Values estimated by a neural network.

1. amorphous Sb17Ga8Ge55Te20: ML-r2SCAN+rVV10 (remark: a learned potential made the glass) E 49.6 GPa
2. Hf3LaSb5Tm (space group C2/m, no. 12): ML-r2SCAN rigidity modulus 45.3 GPa
3. AlGaPd (space group F-43m, no. 216), (110) surface: ML-r2SCAN WF 4.53 eV
4. O8Pd3Pt3S8Ta4 (space group Pbam, no. 55): ML-r2SCAN+rVV10 average linear thermal expansion coefficient at 300 K 4.4 ppm/K